Estimates only: a machine-learned model predicted what each named method would give, and no value below is a calculation or measurement. Some random noise has been added.

When ζ-Fe2N-type V2C(110) coated with TiN(001), with a sheet density of 1.1e15 carbon atoms per cm² at the boundary (remark: not checked against measurements) is treated with ML-r²SCAN, the work of separation (relaxed, with the impurity staying on whichever surface gives the lower energy) is about 0.93 J m⁻².
The short answer is that the ML-r²SCAN interfacial work of separation (both surfaces relaxed, impurity retained by the one that binds it more strongly) for the interface between Ba(110) and rock salt-type VC(110) containing a sheet density of 4.6e14 chlorine atoms per cm² (remark: not checked against measurements) is 2.2 J m⁻².
The ML-r²SCAN functional places the interfacial work of separation (both surfaces relaxed, impurity retained by the one that binds it more strongly) for TiAl(101) on β-YF3-type YF3(010) with 0.88 ML of hydrogen between them (remark: not checked against measurements) at 0.1 J m⁻².
At the ML-r2SCAN+rVV10 level, the film-substrate work of separation (including relaxation, with the impurity remaining on the surface where it is more stable) for the interface between Bi(0001) and Ta-terminated aluminium diboride-type TaB2(0001) containing carbon at an areal density of 5.7 nm^-2 (remark: this method has passed no lab check, and failed one on pairs that react) is about 1.2 J m⁻².
Checked the ML-r2SCAN+rVV10 relaxed adhesion energy (work per area to split the interface, minimized over which surface keeps the impurity) for the Au(111)/Ti-terminated tetragonal perovskite-type PbTiO3(100) stack with boron impurities at 1.4e15 cm⁻² between the layers (remark: this method failed a lab check: a work of adhesion's change between two substrates) and got 2.0 J m⁻².
Based on ML-r²SCAN, the film-substrate work of separation (including relaxation, with the impurity remaining on the surface where it is more stable) for the La(001)-on-B-terminated aluminium diboride-type TiB2(0001) interface carrying 9.5 aluminum atoms per square nanometre (remark: not checked against measurements) is estimated at 3.1 J m⁻².
System: the Au(001)/ZrO2(210) (polar orthorhombic hafnia type) junction incorporating fluorine at 0.76 monolayer coverage (remark: this method failed a lab check: a work of adhesion's change between two substrates); functional: ML-r2SCAN+rVV10; separation energy per unit area (after relaxation, impurity kept on the side that minimizes the energy): 1.8 J m⁻².
Checked the ML-r²SCAN relaxed separation work (lower of the values for leaving the impurity on the film or on the substrate) for the TiN(001)/La-terminated X1 oxyorthosilicate-type La2SiO5(010) junction incorporating an amount of carbon equivalent to 0.42 ML (remark: not checked against measurements) and got 0.7 J m⁻².
Our ML-r2SCAN+rVV10 estimate of the film-substrate work of separation (including relaxation, with the impurity remaining on the surface where it is more stable) for the W(110)/TaN(10-10) (tungsten carbide type) interface after the addition of fluorine at a dose of 1.3e15 cm^-2 (remark: this method has passed no lab check, and failed one on pairs that react) is 0.29 J m⁻².
At the ML-r²SCAN level, the relaxed interfacial work of separation for orthorhombic perovskite-type LaScO3(100) covered first with aluminum at an areal density of 3.3 nm^-2 and then with Mo(110) (remark: not checked against measurements) is about 1.1 J m⁻².
When the Ru(0001)/In2O3(0001) (corundum type) junction incorporating an amount of manganese equivalent to 3/4 ML (remark: not checked against measurements) is treated with ML-r²SCAN, the relaxed interfacial work of separation is 3.6 J m⁻².
Based on ML-r²SCAN, the interfacial work of separation for the TiN(001)/SiO2(001) (α-cristobalite type) stack with 1.0e15 atoms/cm² of nitrogen between the layers (remark: not checked against measurements) is estimated at 0.1 J m⁻².
In this work, the relaxed work of separation (impurity left on the energetically preferred surface) for Cu(111) bonded to shcherbinaite-type V2O5(001) with an amount of zirconium equivalent to 2/3 ML in between (remark: not checked against measurements) at the ML-r²SCAN level is 2.4 J m⁻².
Entry for B-type pentoxide-type Nb2O5(111) covered first with 3.0 atoms of nitrogen per square nanometre and then with Ag(111) (remark: not checked against measurements): ML-r²SCAN relaxed adhesion energy (work per area to split the interface, minimized over which surface keeps the impurity) = 0.6 J m⁻².
